ML estimates for known or invented materials (not calculations).

amorphous Si66N21P13 oxide by ML-r2SCAN (remark: a learned potential made the glass) → total dielectric constant (electronic + ionic) 4.5
Re(0001) on SiO2(110) (rutile structure) by ML-r2SCAN+rVV10 with HSE06 band edges → barrier height ΦBn 3.7 eV
tetragonal Ti5Si4 (100) on α-W (110), fit 2 by ML-r2SCAN+rVV10 (remark: this method failed a lab check) → work of separation per unit area 4.5 J m-2
Mn7V2Sn3Rh12 (space group Cmmm) by ML-r2SCAN → predicted Eg 0.0 eV
amorphous Si62La30Ca8 oxide by ML-r2SCAN (remark: a learned potential made the glass) → total dielectric constant (electronic + ionic) 10
Ga2ZrF6 (space group P-3m1), interchange of one F atom and one Ga atom, charge: 0 by ML-r2SCAN+rVV10 → energy required to interchange two atoms on nearby lattice sites 1.9 eV
Cs3KSc2O5 (space group Cm) by ML-r2SCAN+rVV10 → effective mass of a hole (m*h) 8 mₑ
Mg6Pt5Zn (space group P2/m), (010) surface by ML-r2SCAN → specific surface energy 1.3 J m-2
junction between In0.625Ga0.375As0.5P0.5 and In0.3125Al0.6875As0.8125Sb0.1875, coherently strained to (001)-oriented In0.25Al0.75As by ML-HSE06 with spin–orbit coupling (remark: this method failed a lab check) → conduction band offset (In0.3125Al0.6875As0.8125Sb0.1875 relative to In0.625Ga0.375As0.5P0.5) 0.6 eV
Y2AlF9 (space group P-3m1), Yb incorporated on the Y sublattice (YbY) by ML-HSE06 (remark: further charges may be stable) → (0/-) thermodynamic transition level above the valence band edge 6.5 eV
TiO2 (100) (P42/mnm)/monoclinic ZrS3 (001) heterostructure by ML-r2SCAN+rVV10 with HSE06 band edges → valence band offset (TiO2 relative to ZrS3) -1.6 eV
Sr2ZnO2(SeO4) (space group P21/c), (0 1 2) surface plane, from the bulk band edges by ML-r2SCAN → ionization energy 6.3 eV
junction between Ga0.125In0.875As and GaAs, coherently strained to (001)-oriented InP by ML-HSE06 with spin–orbit coupling (remark: this method failed a lab check) → conduction band offset (GaAs relative to In0.875Ga0.125As) 0.4 eV
Pd3B on Ge(111) by ML-r2SCAN → areal energy density of the interface 0.0 J m-2
Cr3NTe (3 2 1) (space group I4/mcm) by ML-r2SCAN → specific surface energy 0.9 J m-2
C7H7ClO4 (1 0 0) (space group P-1) by ML-r2SCAN → ionization energy 5.9 eV
BaRaV4F24 (space group P63mc) by ML-r2SCAN and r2SCAN+rVV10 → low-frequency dielectric constant 7
TiTa2O7 (space group Pnna) by ML-r2SCAN+rVV10 → ΔHf -3.2 eV atom⁻¹
Rh4TcO8 (space group R-3m) by ML-r2SCAN → bulk elastic modulus 158 GPa
ZrB12/InGaAs2 (001) stack by ML-r2SCAN → areal energy density of the interface 1.5 J m-2
WB/ZnO (10-10) stack by ML-r2SCAN → areal energy density of the interface 2.1 J m-2
amorphous aluminum silicon strontium oxide (Al0.53Si0.33Sr0.14O1.595) by ML-r2SCAN+rVV10 (remark: a learned potential made the glass) → elastic modulus 89 GPa
Co4Sb2O9 (space group P-3c1) by ML-r2SCAN+U+rVV10 → ΔHf -1.5 eV atom⁻¹
potassium tribromide (KBr3) (space group Pnma) by ML-r2SCAN and r2SCAN+rVV10 → low-frequency dielectric constant 8